Machine-learning estimates for known or invented materials:

Task: estimate the ML-r²SCAN result for Ni8 V1 (space group I4/mmm).
Answer: largest site-resolved magnetic moment 0.48 μB

Q: What does ML-r²SCAN give for Sc4In2MoP8WO8 (space group P1) (at 300 K)?
A: The heat-capacity-weighted mean anharmonic linewidth relative to frequency (%) is 2.22.

Task: estimate the ML-r²SCAN result for Al1 Ca2 O6 Ta1 (space group I4/m).
Answer: in-plane (ab) electron effective mass 1.62 m_0

Task: estimate the ML-r²SCAN result for Ir4 Ni4 U1 (space group P42/n).
Answer: Young's modulus E 253 GPa

Q: What does ML-r²SCAN give for Au7 Cu2 (space group P-3m1)?
A: The L* is 83.7.

Q: What does ML-r²SCAN give for Ra3SrHf2O9 (space group P-3m1)?
A: The reflectivity at 450 nm is 5.0 %.

Q: What does ML-r²SCAN give for Ni9 P4 Pd3 (space group P4/ncc)?
A: The ρλ is 15.8 ×10⁻¹⁶ Ω m².

Task: estimate the ML-r²SCAN+rVV10 result for the AlPO4(10−12)/NiAl(110) interface.
Answer: equilibrium interface separation deq 2.02 Å

Task: estimate the ML-r²SCAN result for Ca2RhIr3Si4 (space group P21/c).
Answer: −ε′/ε″ (633 nm) 0.37

Task: estimate the ML-r²SCAN+rVV10 result for S8 Sb3 Ta1 (space group R-3m).
Answer: total magnetic moment per atom 0.000 μB per atom

Task: estimate the ML-r²SCAN+rVV10 shifted to the HSE06 gap result for Cl48 Ga1 In7 Tl24 (space group P42/mmc).
Answer: E_onset (direct absorption, α = 10/μm) 4.25 eV

Q: What does ML-r²SCAN give for the (110) facet of B1 Li3 O3 (space group C2/c) (from the bulk band edges)?
A: The CBM depth below vacuum is -0.59 eV.